Estimates, from a fitted model

ML-estimated workfunction [electron-volts]
rhombohedral SbTePSe₂ (R3̄m, #166) | 5.08
Se₃Cu₇ | 5.00
TiGeSe₄ | 5.52
FeNi₂Sb | 4.66
CH₆NSnS₀.₃I₂.₇ | 4.74
cubic Rb₂SeI₆ (Fm3̄m, #225) | 5.14
MgTe₄Bi₂ | 5.02
DyO₂ | 4.64
CdCo(SCN)₄ | 5.03